1. LaAg2 [P6/mmm]: ML-r2SCAN meta-GGA universal elastic anisotropy index 0.59
2. lanthanum scandium selenide (LaSc$_2$Se) [No. 63]: ML-r2SCAN meta-GGA universal elastic anisotropy index 0.36
3. Cr2 Nd1 O6 Sc1 [No. 146]: ML-r²SCAN+U universal elastic anisotropy index 0.174
4. Ta$_4$CoTe$_2$PdO$_8$ [No. 194]: ML-r2SCAN meta-GGA universal elastic anisotropy index 4.1
5. Ac-Mg-In-Ir compound AcMgIn$_6$Ir$_2$ [No. 123]: ML-r2SCAN meta-GGA universal elastic anisotropy index 0.54
6. Ca$_2$SeF$_2$ [No. 70]: ML-r²SCAN+rVV10 universal elastic anisotropy index 0.95
7. titanium sulfide (Ti$_3$S) [No. 86]: ML-r²SCAN+rVV10 universal elastic anisotropy index 0.109
8. Hf-Al-Pd compound Hf$_2$AlPd [No. 123]: ML-r2SCAN meta-GGA universal elastic anisotropy index 2.53
9. calcium tin nitride (CaSn$_2$N$_2$) [No. 166]: ML-r²SCAN+rVV10 universal elastic anisotropy index 8.4
10. Sr$_2$ZrGeO$_6$ [No. 63]: ML-r2SCAN meta-GGA universal elastic anisotropy index 0.092
11. strontium tantalum vanadium oxide (Sr$_4$Ta$_3$VO$_{12}$) [No. 148]: ML-r2SCAN meta-GGA universal elastic anisotropy index 0.161
12. barium iridium gold boride (Ba$_2$Ir$_6$AuB) [No. 166]: ML-r2SCAN meta-GGA universal elastic anisotropy index 0.96
13. Rh-Pd-Zn compound RhPd$_2$Zn$_5$ [No. 139]: ML-r2SCAN meta-GGA universal elastic anisotropy index 1.36
14. cerium nickel nitride (Ce$_4$Ni$_3$N$_7$) [No. 71]: ML-r²SCAN+rVV10 universal elastic anisotropy index 0.213
15. Ra2AlMnO6 [I4/mmm]: ML-r²SCAN+U universal elastic anisotropy index 0.55
16. Tl$_2$PoS$_3$ [No. 62]: ML-r²SCAN+rVV10 universal elastic anisotropy index 0.82
17. ScTi$_4$FeNi$_6$P$_5$ [No. 65]: ML-r2SCAN meta-GGA universal elastic anisotropy index 0.074
18. HAlO(SeO4) [C2/c]: ML-r2SCAN meta-GGA universal elastic anisotropy index 0.89
19. Ca2Zr4In9Pd3Pt [P-4m2]: ML-r2SCAN meta-GGA universal elastic anisotropy index 0.32
20. strontium hafnium sulfide (SrHf$_2$S$_4$) [No. 11]: ML-r2SCAN meta-GGA universal elastic anisotropy index 0.99
21. Tm-Ni-Al-Ag compound Tm$_4$Ni$_2$AlAg$_4$ [No. 12]: ML-r2SCAN meta-GGA universal elastic anisotropy index 0.66
22. GeLaZn$_4$Si$_2$ [No. 187]: ML-r2SCAN meta-GGA universal elastic anisotropy index 0.92
23. LaCuTeS [P21/c]: ML-r²SCAN+rVV10 universal elastic anisotropy index 0.42
24. CaAg2CuF6 [P21/c]: ML-r2SCAN meta-GGA universal elastic anisotropy index 0.83